# Properties predicted by machine learning for known or invented materials

Formula & Symmetry & Case & Theory & Remark & Result \\
\hline
BiAlSiO$_5$ (100) & P2$_1$/c & from the bulk band edges & ML-DFT (r2SCAN) & - & ionization potential 6.78 eV \\
Pt (platinum) & Pm$\bar{3}$n & dilute Ti dopant & ML-DFT (r2SCAN) & - & enthalpy of dissolution of the solute from its elemental form -4.14 eV \\
TbYTl2Se4 & Cmm2 & Ti on Y's site, in the growth that favours it most & ML-r2SCAN with HSE06 band edges & further charges may be stable & defect formation energy at mid-gap 0.61 eV \\
ordered Mg$_{0.9375}$Zn$_{0.0625}$S & Im$\bar{3}$m & - & ML-r2SCAN+rVV10 & - & isotropic average of the lattice thermal conductivity tensor at 300 K without isotopic disorder (phonon Boltzmann equation, r2SCAN meta-GGA) 7.4 W/mK \\
CaO(100) covered by Hg$_3$S$_2$Cl$_2$(100) & - & - & ML-r2SCAN+rVV10 with HSE06 band edges & - & valence band discontinuity ΔE$_v$ (positive if higher in Hg$_3$S$_2$Cl$_2$) -0.47 eV \\
Na$_2$CdH$_4$ & Pbam & - & ML-DFT (r2SCAN) & - & electronic dielectric constant 3.52 \\
Er$_2$Al (103) & Pnma & - & ML-DFT (r2SCAN) & - & work function Φ 3.42 eV \\
Fr$_6$Rb$_2$LiSb$_3$ & P6$_3$/mmc & - & ML-r2SCAN+rVV10 & - & modulus of rigidity (G) 6.3 GPa \\
bilayer NbOsS4 & - & - & ML-r2SCAN+rVV10 & this method failed a lab check & W$_{sep}$ 0.370 J m-2 \\
amorphous Ge$_{49}$Se$_{35}$Si$_{16}$ & - & - & an ML model of a learned potential & - & ρ 4.31 g/cc \\
SrAu$_2$Bi & Fm$\bar{3}$m & - & ML-DFT (r2SCAN) & - & plasma frequency ω$_p$ 6.16 eV \\
Ca$_3$MgTe$_4$ (110) & P$\bar{4}$3m & - & ML-r2SCAN+rVV10 & - & surface energy σ 0.46 J m-2 \\